Approximate values from a learned model (not calculations):

When orthorhombic SrHfO3(001) on an orthorhombic LaScO3(100) substrate is calculated with ML-r2SCAN+rVV10 with HSE06 band edges, the valence offset (film less substrate) is -0.20 eV.